compound	space group	method	Abbe no.
CsSGaCl₆	Imma	ML-r2SCAN+U shifted to the HSE06 gap	20
SrSn(H₂PO₂)₆	R3̄	ML-r2SCAN+rVV10 shifted to the HSE06 gap	54
C6H13Cl2Y2NO11	Cc	ML-r2SCAN+U+rVV10 shifted to the HSE06 gap	51
Rb₃Y(BO₃)₂	P3̄m1	ML-r2SCAN+rVV10 shifted to the HSE06 gap	54
S₂CoCrO₆	P2₁/c	ML-r2SCAN+U shifted to the HSE06 gap	32
Sb₂BiCdO₆	P2₁/c	ML-r2SCAN shifted to the HSE06 gap	12
Y(CrO4)(OH)	P21/c	ML-r2SCAN shifted to the HSE06 gap	19
Rb₃GeF₅	I4/mcm	ML-r2SCAN+U+rVV10 shifted to the HSE06 gap	41
C₂₇H₂₉NO₆S	P1	ML-r2SCAN+rVV10 shifted to the HSE06 gap	26
RbHg₅Cl₁₁	C2/m	ML-r2SCAN+rVV10 shifted to the HSE06 gap	26
Sr₈Ti₄CrSn₈O₃₄	P1	ML-r2SCAN shifted to the HSE06 gap	25
C₆H₈Na₂O₁₁S₂	P1̄	ML-r2SCAN shifted to the HSE06 gap	25
NaSb3O4Br2	Amm2	ML-r2SCAN shifted to the HSE06 gap	15
Pb2OSe	Cm	ML-r2SCAN shifted to the HSE06 gap	7
Pt4H4Br4O4Pb3	Pbcn	ML-r2SCAN+rVV10 shifted to the HSE06 gap	10
ZnMoO₄	P1̄	ML-r2SCAN shifted to the HSE06 gap	29
C6H6N2O8U	Pc	ML-r2SCAN+rVV10 shifted to the HSE06 gap	31
KGdO2	P63/mmc	ML-r2SCAN shifted to the HSE06 gap	40
SeSc₂O₆	C2/m	ML-r2SCAN+rVV10 shifted to the HSE06 gap	37
NiP₂RuO₈	P1̄	ML-r2SCAN+U shifted to the HSE06 gap	9
ordered Mg₀.₇₅Cd₀.₂₅O	Cmmm	ML-r2SCAN shifted to the HSE06 gap	41
ZnTiF₅	P2₁/c	ML-r2SCAN+U shifted to the HSE06 gap	59
CoSb2O4	P42/m	ML-r2SCAN+U shifted to the HSE06 gap	18
KZnF₃	P6₃/mmc	ML-r2SCAN shifted to the HSE06 gap	98